Neural-network predictions for known or invented materials:

* Ag$_{10}$In$_{5}$Sc$_{3}$Y$_{2}$O$_{20}$ [Cm]: ML-r2SCAN+rVV10 hole effective mass along [001] 3.3 m_0
* Tl2PdFCl3 [Amm2]: ML-r2SCAN+rVV10 hole effective mass along [001] 1.04 m_0
* CdTlKGeTe$_{4}$ [I222]: ML-r2SCAN+rVV10 hole effective mass along [001] 1.28 m_0
* Zr2I3Br [Pmn21]: ML-r2SCAN hole effective mass along [001] 4.0 m_0
* Bi$_{2}$SrO$_{6}$ [I222]: ML-r2SCAN hole effective mass along [001] 7.3 m_0
* BTa$_{2}$O$_{6}$F [Imma]: ML-r2SCAN hole effective mass along [001] 2.16 m_0
* Sc$_{2}$C$_{3}$N$_{6}$ [P$\bar{4}$]: ML-r2SCAN hole effective mass along [001] 1.92 m_0
* Ti$_{2}$CaPN$_{5}$ [I4/mcm]: ML-r2SCAN hole effective mass along [001] 1.00 m_0
* MgCd2CrN4 [Pmn21]: ML-r2SCAN hole effective mass along [001] 1.79 m_0
* Mo$_{7}$CoBa$_{24}$O$_{48}$ [P$\bar{1}$]: ML-r2SCAN hole effective mass along [001] 8.2 m_0
* Sr5Nb4O15 [P-3m1]: ML-r2SCAN hole effective mass along [001] 9.5 m_0
* Ba3SrGe2O8 [P-3m1]: ML-r2SCAN hole effective mass along [001] 3.9 m_0